## Sn(100)/LiGaO2(100) interface
ML-r2SCAN+rVV10 results
remark: this method failed a lab check
interfacial cleavage energy: 1.17 J/m²

## Ti(0001)/Hf-terminated HfB2(0001) interface
ML-r2SCAN+rVV10 results
remark: this method failed a lab check
interfacial cleavage energy: 4.54 J/m²